Provenance: each value below was estimated by a machine-learned model emulating the named method, and none was calculated or measured. Some random noise has been added.

Applied to an overlayer of silver(111) on Si-terminated trivanadium silicide (111) with 1.8e14 O atoms per square centimetre at the buried interface (remark: not checked against measurements), ML-DFT (r2SCAN) gives the relaxed work of separation (cost per unit area of detaching the film, with the impurity on the more favourable face) as about 1.4 J/m².
For the work of separation (relaxed separated slabs minus the joined interface, per unit area, with the impurity on its preferred side) of molybdenum monoboride (112) covered first with 7.8 atoms/nm² of Mg and then with palladium(111) (remark: this method has passed no lab check, and failed one on pairs that react), ML-r2SCAN+rVV10 yields 2.5 J/m².
The predicted relaxed work of separation (cost per unit area of detaching the film, with the impurity on the more favourable face) for the molybdenum(110)/lanthanum aluminate (10-10) interface after the addition of 0.20 ML of Si (remark: not checked against measurements), using ML-DFT (r2SCAN), is 0.8 J/m².
For a system consisting of the indium(101)/N-terminated tungsten carbide-structured tantalum nitride (0001) stack with 3.0 atoms of O per square nanometre between the layers (remark: not checked against measurements), the ML-DFT (r2SCAN) relaxed work of adhesion is about 1.57 J/m².
The ML-DFT (r2SCAN) result for the relaxed work of separation (impurity left on the energetically preferred surface) of beryllium(0001)/Mo-terminated molybdenum diboride (0001) with B at a coverage of 0.57 ML between film and substrate (remark: not checked against measurements) is about 3.5 J/m².
For the copper(111)/Ti-terminated Ti2SC(0001) boundary decorated with Zr at a coverage of 0.58 ML (remark: this method has passed no lab check, and failed one on pairs that react), ML-r2SCAN+rVV10 gives the relaxed work of separation (cost per unit area of detaching the film, with the impurity on the more favourable face) as about 3.66 J/m².
In ML-DFT (r2SCAN), the interfacial work of separation (both surfaces relaxed, impurity retained by the one that binds it more strongly) associated with the silver(111)/molybdenum dioxide (-101) boundary decorated with an amount of H equivalent to 0.93 ML (remark: not checked against measurements) is about 0.1 J/m².
Based on ML-r2SCAN+rVV10, the film-substrate work of separation (including relaxation, with the impurity remaining on the surface where it is more stable) for the interface between thallium(0001) and palladium silicide (0001) containing 9.0e14 N atoms per square centimetre (remark: this method has passed no lab check, and failed one on pairs that react) is estimated at about 0.89 J/m².
The work of adhesion (energy per area to part the interface into relaxed surfaces, leaving the impurity where the energy is lower) for the interface between molybdenum(110) and tantalum(V) nitride (110) containing a sheet density of 7.1e14 Ti atoms per cm² (remark: not checked against measurements), according to ML-DFT (r2SCAN), is 2.5 J/m².
The ML-DFT (r2SCAN) value of the relaxed work of separation for a film of ruthenium(0001) on niobium pentoxide (111) with 4.0e14 P atoms per square centimetre at the interface (remark: not checked against measurements) is 0.1 J/m².
For the relaxed work of adhesion of the titanium nitride (001)/dimolybdenum carbide (111) interface with 11.6 Si atoms per square nanometre (remark: this method has passed no lab check, and failed one on pairs that react), ML-r2SCAN+rVV10 yields about 1.56 J/m².
We report the ML-DFT (r2SCAN) work of separation (relaxed separated slabs minus the joined interface, per unit area, with the impurity on its preferred side) for C49-structured titanium disilicide (001) coated with gold(111), with O at 1/2 monolayer coverage at the boundary (remark: not checked against measurements) as 0.54 J/m².
With exchange and correlation described by ML-DFT (r2SCAN), the relaxed work of separation (impurity left on the energetically preferred surface) for the cobalt aluminide (110)/C54-structured titanium disilicide (111) interface after the addition of 1.2e15 H atoms per square centimetre (remark: not checked against measurements) is about 1.21 J/m².
As for the interface between Pt3Sn(111) and Pd-terminated PdCoO2(0001) containing F at 2/3 monolayer coverage (remark: not checked against measurements), the relaxed separation energy per unit area with ML-DFT (r2SCAN) comes out at 1.43 J/m².
According to ML-r2SCAN+rVV10, the work of separation for the interface between palladium(001) and yttrium orthosilicate (-111) containing 13.2 atoms of Mn per square nanometre (remark: this method failed a lab check: a work of adhesion's change between two substrates) equals about 2.2 J/m².
Our ML-DFT (r2SCAN) estimate of the relaxed work of adhesion for the ruthenium aluminide (110)/β-gallia-structured alumina(100) interface after the addition of 0.62 ML of Si (remark: not checked against measurements) is 0.0 J/m².
For the barium(110)/magnesium oxide (001) interface with F at 1.17 monolayer coverage (remark: not checked against measurements), we find the ML-DFT (r2SCAN) work of adhesion (energy per area to part the interface into relaxed surfaces, leaving the impurity where the energy is lower) to be 0.5 J/m².
Next is nickel monoaluminide (110) on Y-terminated yttrium diboride (0001) with 0.69 ML of Cr between them (remark: not checked against measurements), where ML-DFT (r2SCAN) puts the relaxed work of separation (cost per unit area of detaching the film, with the impurity on the more favourable face) at 2.19 J/m².
